Compound, Method, Remark, CBO (second layer relative to the first layer) [eV]
AgNbO3/SrHfO3 heterojunction grown on PrScO3(001), an ML model of a dielectric-dependent hybrid + SOC, this method failed a lab check, 2.92
β-Ga1.75In0.25O3/β-Ga0.5Al1.5O3 heterojunction grown on β-Ga2O3(010), an ML model of a dielectric-dependent hybrid + SOC, this method failed a lab check, 1.69
Sr0.5Pb0.5Zr0.75Hf0.25O3/SrHf0.75Zr0.25O3 heterojunction grown on LaGaO3(001), an ML model of a dielectric-dependent hybrid + SOC, this method failed a lab check, 0.88
BaGe0.5Sn0.5O3/PbTiO3 heterojunction grown on BaTiO3(001), an ML model of a dielectric-dependent hybrid + SOC, this method failed a lab check, 1.67